Rough figures, taken from calculations and perturbed at random

| Crystal | Symmetry | Case | Theory | Remark | Result |
|---|---|---|---|---|---|
| wurtzite gallium(III) nitride | P6₃mc | C-As pair (CGa–AsN) | approximate HSE06 | As_N–C_Ga(+1) can rearrange into a lower defect; As_N–C_Ga can rearrange into a lower defect | (3+/+) level relative to the valence band maximum -0.29 eV |
| HZO | Pc | Ta-La pair (TaHf–LaZr), an ordered alloy | approximate HSE06 | the host may rearrange around La_Zr–Ta_Hf(+2) | (2+/+) level relative to the valence band maximum 0.8 eV |
| zinc-blende indium(III) phosphide | - | O-N pair (OP–NP) | approximate HSE06 | - | (+/0) level relative to the valence band maximum 1.13 eV |
| cubic diamond (carbon) | - | P-As pair (PC–AsC) | approximate HSE06 | As_C–P_C(0) has rearranged away from the named sites; the host may rearrange around As_C–P_C(0); As_C–P_C(-1) has rearranged away from the named sites; the host may rearrange around As_C–P_C(-1) | (0/−) level relative to the valence band maximum 4.24 eV |
| zinc-blende gallium(III) phosphide | F4̄3m | S-O pair (SP–OP) | approximate HSE06 | the host may rearrange around O_P–S_P(0) | (2+/0) level relative to the valence band maximum 0.83 eV |
| HfO2 | Pca21 | Sc on Hf's site next to a vacancy of O | approximate HSE06 | - | (+/0) level relative to the valence band maximum 4.19 eV |
| wurtzite zinc(II) oxide | - | S-Ag pair (SO–AgZn) | approximate HSE06 | Ag_Zn–S_O(+5) can rearrange into a lower defect; Ag_Zn–S_O(+5) has rearranged away from the named sites; the host may rearrange around Ag_Zn–S_O(+5); Ag_Zn–S_O(+5) may not be converged | (5+/3+) level relative to the valence band maximum 1.11 eV |
| θ-aluminum oxide | - | vacancy-vacancy pair (VO–VO) | approximate HSE06 | v_O–v_O(+4) has rearranged away from the named sites; v_O–v_O(+4) may not be converged | (4+/2+) level relative to the valence band maximum 2.25 eV |
| 4H-silicon carbide | - | vacancy-F pair (VC–FC) | approximate HSE06 | - | (+/0) level relative to the valence band maximum 2.41 eV |
| diamond cubic silicon | Fd3̄m | Si-P pair (Siᵢ–P_Si) | approximate HSE06 | P_Si–Si_i(+1) has rearranged away from the named sites; P_Si–Si_i(0) has rearranged away from the named sites | (+/0) level relative to the valence band maximum 0.92 eV |
| hexagonal lanthana | - | Si-Si pair (SiLa–SiLa) | approximate HSE06 | - | (2+/0) level relative to the valence band maximum 5.16 eV |
| monoclinic zirconium dioxide | P2₁/c | Ge-Al pair (GeZr–AlZr) | approximate HSE06 | the host may rearrange around Al_Zr–Ge_Zr(+1); the host may rearrange around Al_Zr–Ge_Zr(+2) | (2+/+) level relative to the valence band maximum 0.6 eV |
| β-gallium(III) oxide | C2/m | In-C pair (InGa–CO) | approximate HSE06 | C_O–In_Ga(+4) may not be converged | (4+/3+) level relative to the valence band maximum 2.14 eV |
| w-aluminum nitride | - | H-Li pair (Hᵢ–Li_Al) | approximate HSE06 | - | (+/0) level relative to the valence band maximum 0.22 eV |
| α-quartz SiO2 | P3221 | interstitial H | approximate HSE06 | - | (+/−) level relative to the valence band maximum 5.01 eV |
| disilicon dinitride oxide | Cmc2₁ | B-B pair (BSi–BSi) | approximate HSE06 | the host may rearrange around B_Si–B_Si(0) | (0/−) level relative to the valence band maximum 1.66 eV |